Surrogate-model predictions

According to ML-estimated r²SCAN+rVV10, a film of Im-3m Mo(110) on Fd-3m PrPt$_2$(110) has an ideal work of separation (W$_{sep}$) of 3.81 J m-2.